Estimates, from a fitted model

ML-estimated fundamental band gap [eV]:
monoclinic Bi12Li2Sr4O23 [P21/c, #14] | 2.8
TiTe2O6 | 3.4
Pb2CrZnRb4O8 | 2.2
Sb7BrO14 | 3.2
HgCl1.92Br0.08 | 4.2
Zr2Tl2NdSe7 | 0.9
BaCsB5O9 | 4.7
SnHg2S4 | 1.9
Al0.44Ga1.56O3 | 5.3
Cs4InSbCl12 | 3.6
Ba3Sn0.8Bi2.2Se8 | 0.77
K2Se2S2O11 | 4.6
Ag2Hg3Se4 | 0.72
BaMg3Se4 | 3.2
RbZn2GaBr2O3 | 5.1
Bi2Ag2Ho2S7 | 1.4